Source of all values: a machine-learned model estimating the named method's output, not calculations or measurements. Some random noise has been added.

Property: pair dissociation energy (energy needed to split the neutral pair into isolated neutral defects); system: the nearest-neighbour configuration of a single Ni atom replacing La and the Se_O substitutional defect in hexagonal La2O3; ML-predicted HSE06 value: 0.79 eV.
For a system consisting of a pair of adjacent defects in Si (Fd-3m) comprising Ti at a site normally held by Si and substitutional Pd, the ML-predicted HSE06 pair stabilization energy (energy saved by combining two neutral defects into a neutral complex) is about 1.1 eV.
When the Ag(111)-on-W2C(101) (ζ-Fe2N structure) interface carrying 1.1e15 atoms/cm² of N (remark: not checked against measurements) is treated with ML-predicted r2SCAN, the relaxed interfacial work of separation is about 0.7 J/m2.
The ML-predicted HSE06 data give the binding energy (energy released when two neutral defects form a neutral pair) for the Fe interstitial with the Mo interstitial as its nearest neighbour in anatase TiO2 as about 0.4 eV.
This section concerns the Ti_i defect at the interface that Si(111) forms with Ta2Co (remark: an idealized interface), whose best-site segregation energy (interface minus semiconductor interior) in ML-predicted r2SCAN is -2.4 eV.
Entry for In(101) on B-ended MgB2(0001) (aluminium diboride structure) with Cr impurities at 9.5e14 cm⁻² between them (remark: not checked against measurements): ML-predicted r2SCAN impurity-modified work of separation = 2.5 J/m².
For Ti at a site normally held by Si paired with S substituting for N at nearest-neighbour distance in Si3N4 (P63/m) (remark: all defects neutral), the pair binding energy expected from ML-predicted HSE06 is about 1.58 eV.
The ML-predicted HSE06 number for the neutral-state binding energy of O substituting for C and Bi substituting for C on neighbouring sites in 3C-SiC is 0.2 eV.
Note on a complex of a single Pt atom replacing La and an extra B atom between lattice sites at nearest-neighbour separation in hexagonal La2O3: neutral-state binding energy with ML-predicted HSE06 is 4.0 eV.
Based on ML-predicted HSE06, the binding energy (separated minus paired, all defects neutral) for a pair of adjacent defects in SiGe comprising a single Bi atom replacing Si and a single Cr atom replacing Si is estimated at about 1.1 eV.
Note on a pair of adjacent defects in 4H-SiC comprising one Bi atom in place of a host C atom and the Ti_i defect: pair dissociation energy (energy needed to split the neutral pair into isolated neutral defects) with ML-predicted HSE06 is 0.5 eV.
The ML-predicted r2SCAN prediction for the separation energy per unit area (after relaxation, impurity kept on the side that minimizes the energy) of the Au(111)/SrO(001) (rock salt structure) interface after the addition of 3.8 atoms/nm² of C (remark: not checked against measurements) is about 1.1 J/m².
